Estimated by a model fitted to DFT

1. α-aluminum oxide, C–Cu complex (C_Al–Cu_i): ML-predicted HSE06 (remark: shallow levels aren't counted) transition level ε(0/-2) measured from the VBM 5.49 eV
2. 2H-tungsten disulphide, O–Be complex (O_S–Be_i): surrogate HSE06 binding energy E_b ((O_S–Be_i)^+2 from O_S^0 + Be_i^+2, energy cost of separating the pair) 0.28 eV